Within ML-DFT-r2SCAN, BaCa3La2Pt2Rh (space group P3m1) is found to have a volume of 32.5 Å³/atom.